| Compound | Symmetry | Case | Method | Remark | Result |
|---|---|---|---|---|---|
| Ba2N3V | Cmce | - | ML-DFT (r2SCAN) | - | shear modulus μ 33 GPa |
| Ag2Pt (100) | C2/m | - | ML-DFT (r2SCAN) | - | vacuum work function 4.5 eV |
| Sb(0001) on top of rutile-type MgF2(101) | - | - | ML-r2SCAN+rVV10 with HSE06 band edges | - | Schottky barrier height for electrons 3.4 eV |
| Er5Si3 on SiGe(110) | - | - | ML-r2SCAN with HSE06 band edges | this method failed a lab check; 4f levels left out | Schottky barrier height for electrons 0.6 eV |
| Ba2Zn3Mo5O20 | P-1 | - | ML-hybrid DFT (HSE06) | - | high-frequency dielectric constant 3.4 |
| stack with a mixed oxide of tellurium (75%) and strontium (25%) between amorphous SiO2 and amorphous HfO2 | - | - | ML-DFT (r2SCAN) | a learned potential made the glass; this method failed a lab check; the HfO2 is largely crystalline | threshold voltage shift -0.89 V |
| MgGa2TeS3 | P1 | - | ML-r2SCAN+rVV10 | - | shear modulus μ 22 GPa |
| Zr(0001) on top of BaO-ended cubic perovskite-type BaZrO3(001) | - | - | ML-r2SCAN+rVV10 with HSE06 band edges | - | Schottky barrier height for electrons 0.5 eV |
| NiNb2O6 | Pbcn | - | ML-r2SCAN+U | - | compression modulus 169 GPa |
| a-Si0.8Ti0.2O2 gate dielectric on 1L MoTe2 | - | - | ML-r2SCAN with hybrid band edges | a learned potential made the glass; this method failed a lab check | electron injection barrier 1.1 eV |
| BaxSr1−xTiO3 (x = 0.5)/SrTiO3 heterojunction, strained to Ba0.5Pb0.5TiO3 (001) | - | - | an ML model of a dielectric-dependent hybrid with spin–orbit coupling | this method failed a lab check | valence-band edge of Ba0.5Sr0.5TiO3 above that of SrTiO3 0.0 eV |
| CuAuIn2S4 | Fmm2 | (110) surface | ML-DFT (r2SCAN) | - | E_vac − E_VBM 5.7 eV |